Crystal, Space group, Functional, Estimated band gap [eV]
Cd3SiO5, "P-43m, No. 215", ML-DD-r²SCANH with spin-orbit coupling, 3.2
Cs2PdI6, "Fm-3m, No. 225", ML-HSE06, 0.6